Machine-learning estimates, not calculations

compound; space group; case; functional; remark; result
cubic CdTe; -; nearest-neighbour pair of one Ag atom in place of a host Cd atom and the C_Te substitutional defect; ML-predicted HSE06; shallow levels aren't counted; +1/-1 thermodynamic level (from VBM) 0.27 eV
diamond-cubic Ge; -; extra Li atom between lattice sites adjacent to Te at a site normally held by Ge; surrogate HSE06; shallow levels aren't counted; E(+3/+1) − E_VBM 0.44 eV
zinc-blende ZnTe; -; Ga_Zn-H_i pair; surrogate HSE06; shallow levels aren't counted; ε(+2/0) above the valence band maximum 0.64 eV
α-alumina; -; pair made of a zirconium atom occupying an aluminum lattice site and vanadium in an interstitial position; ML-estimated HSE06; shallow levels aren't counted; acceptor ionization energy (0/-) 6.99 eV
zinc-blende InP; -; Al replacing an In atom paired with an As atom occupying an In site; ML-predicted HSE06; shallow levels aren't counted; E(+2/+1) − E_VBM 0.58 eV
Hf0.5Zr0.5O2 in hafnia's polar orthorhombic form, with Hf and Zr in alternate (001) planes; -; Y_Zr-Cr_i pair; ML-estimated HSE06; shallow levels aren't counted; +2/+1 charge-state transition energy above the VBM 2.28 eV
molybdenite (MoS2); P63/mmc; B_Mo-Mg_Mo pair; ML-estimated HSE06; shallow levels aren't counted; transition level above valence band (-2/-3) 1.12 eV
wurtzite AlN; -; Sn on Al's site next to a vacancy of N; ML-HSE06; shallow levels aren't counted; +1/0 ionization level above the VBM 3.33 eV